Estimates, from a fitted model

Columns: ML-estimated electron affinity [eV]; ML-estimated band gap [eV]; ML-estimated Debye temperature [K]; ML-estimated shear modulus [gigapascals]; ML-estimated melting point [kelvins]
Zn1.58Sn0.42N2, 4.10 1.46 466 72 1528
AgH (space group Fm-3m), 3.40 2.00 231 19 708
Tb2Se3, 4.41 1.77 239 34 1941
N2H8BaCl2F2, 0.99 6.73 279 11 588
TlBr3, 5.28 2.18 104 5.7 427
CH5N2GeBr3, 3.46 2.98 180 5.9 452
AlP0.19Sb0.81, 3.96 1.61 314 33 1349
H6GeCNBr3, 3.25 2.85 175 5.2 422